These calculated values have been blurred a little, so none is exact

Calculations on the F_i-H_i complex in monoclinic HfO2 with approximate HSE06 (remark: F_i–H_i can rearrange into a lower defect; the host may rearrange around F_i(0); F_i can rearrange into a lower defect) yield a binding energy (positive if they attract) (F_i(0) + H_i(+1) → F_i–H_i(+1)) of 0.34 eV.